Estimates from a network trained on simulations for materials that may not exist.

ML-HSE06 run on CaLi2GeSe4 [I222] finished: estimated bandgap energy = 1.92 eV